## cubic AgSbF₆ (110)/cubic CaS (100) interface
ML-r²SCAN+rVV10 results
remark: this method failed a lab check
ideal work of separation (W_sep): 0.8 J/m2

## tetragonal Zr₅Cu₄ (I4/mmm, no. 139), (109) surface
ML-r²SCAN results
surface formation energy: 1.8 J/m2